Q: What does ML-r2SCAN with HSE06's shift give for melt-quenched amorphous Ta–La–Si–O (13.3 at.% Ta, 12.3 at.% La, 7.6 at.% Si and 66.8 at.% O) (remark: a learned potential made the glass; this method failed a lab check)?
A: The predicted band gap energy by the Tauc method is 5.18 eV.